Output of a DFT surrogate for materials that may not exist:

1. monoclinic AsVO3F4 (space group #9): ML-hybrid DFT (HSE06) estimated energy gap 4.06 eV
2. junction between In0.3125Ga0.6875As0.25Sb0.75 and In0.6875Al0.3125As0.5625Sb0.4375, coherently strained to (001)-oriented InAs: ML-HSE06 + SOC (remark: this method failed a lab check) electron barrier from In0.3125Ga0.6875As0.25Sb0.75 into In0.6875Al0.3125As0.5625Sb0.4375 0.05 eV
3. rhombohedral AlZn2Pd4La (space group #166): ML-DFT (r2SCAN) ωp 5.04 eV
4. amorphous tantalum silicon aluminum strontium oxide (Si/(Ta+Si+Al+Sr) = 0.32, Al/(Ta+Si+Al+Sr) = 0.23, Sr/(Ta+Si+Al+Sr) = 0.05): ML-DFT (r2SCAN) (remark: a learned potential made the glass) estimated bandgap energy with band tails included 3.83 eV
5. hexagonal scandium (space group #191), dilute Cu impurity: ML-DFT (r2SCAN) E_sol relative to the pure solute element 0.14 eV
6. In18Mo2O30(SeO6) (space group P-3): ML-hybrid DFT (HSE06) estimated energy gap 3.01 eV
7. amorphous silicon strontium oxide (Si0.94Sr0.06O1.94): ML-r2SCAN+rVV10 (remark: a learned potential made the glass) energy of formation from the elements -3.00 eV/atom
8. monolayer SnO on Ir(110): ML-r2SCAN+rVV10 unrelaxed separation energy per unit area 2.95 J/m2
9. monoclinic Ru2Sb3P (space group #6): ML-hybrid DFT (HSE06) estimated energy gap 0.25 eV
10. amorphous Ga22S12Se66: ML-r2SCAN+D3 (remark: a learned potential made the glass) form. energy -0.26 eV/atom
11. amorphous hafnium tin indium yttrium oxide (Sn/(Hf+Sn+In+Y) = 0.31, In/(Hf+Sn+In+Y) = 0.3, Y/(Hf+Sn+In+Y) = 0.08): ML-r2SCAN+rVV10 (remark: a learned potential made the glass) elastic modulus (E) 125 GPa
12. monolayer GeS on Ag(111): ML-r2SCAN+rVV10 with HSE06 band edges (remark: this method failed a lab check) φBn 0.90 eV
13. La6MgAl3AsSe13 (space group P3): ML-DFT (r2SCAN) shear modulus of elasticity 27.1 GPa
14. LaY3SeS2O4 (space group P-1), temperature: 300: ML-r2SCAN+D4 r2SCAN-BTE orientationally averaged lattice thermal conductivity at 300 K in the isotopically pure limit 5.3 W/m·K
15. amorphous As35Ag25Se40: ML-r2SCAN+rVV10 (remark: a learned potential made the glass) density 5.87 g/cm^3
16. orthorhombic Sr12H6N2Te4Pb (space group #31): ML-r2SCAN+rVV10 bulk modulus B0 36.4 GPa
17. triclinic C10H16N2S4 (space group #2): ML-r2SCAN+rVV10 electron band mass 3.1 m₀
18. tetragonal K2Ca2SiWO8 (space group #99): ML-r2SCAN and HSE06 static dielectric constant ε0 11.5
19. PdSn3 contact on diamond(001): ML-DFT (r2SCAN) interfacial energy γ 4.21 J/m2
20. tetragonal Ca3ZnSe4O12 (space group #88): ML-DFT (r2SCAN) estimated energy gap 4.61 eV
21. tetragonal Bi3Sn23N3 (space group #99): ML-DFT (r2SCAN) estimated energy gap 0.00 eV
22. junction between InP and In0.875Al0.125As0.5625P0.4375, coherently strained to (110)-oriented InSb: ML-HSE06 + SOC (remark: this method failed a lab check) hole barrier from InP into In0.875Al0.125As0.5625P0.4375 -0.11 eV
23. rhombohedral ZrSr4O6 (space group #167): ML-GW (G₀W₀@r2SCAN) estimated energy gap 5.99 eV
24. monoclinic ZrSi2S6 (space group #15): ML-r2SCAN+rVV10 electron band mass 1.28 m₀